Estimated by a model fitted to DFT

At the ML-hybrid DFT (HSE06) level, interstitial vanadium paired with a strontium-on-hafnium substitution in polar orthorhombic HfO2 (Pca21) (remark: shallow levels aren't counted) shows a (4−/5−) transition level above the valence band of 6.06 eV.

According to estimated hybrid DFT (HSE06), a titanium-on-indium substitution paired with a calcium-on-gallium substitution in CuAu-type InGaAs2 (ordered alloy) has a binding energy of the complex (Ca_Ga′ + Ti_In• → (Ca_Ga-Ti_In)×, isolated defects minus complex) of 0.39 eV.

At the ML-hybrid DFT (HSE06) level, Na on Mo's site next to interstitial N in 2H-MoS2 (P63/mmc) shows a binding energy of the complex (Na_Mo′ + N_i• → (Na_Mo-N_i)×, isolated defects minus complex) of 1.6 eV.

At the ML-predicted hybrid DFT (HSE06) level, interstitial fluorine paired with a tin-on-silicon substitution in 4H-SiC shows a binding energy of the complex (EF at the VBM, isolated defects minus complex) of 0 eV.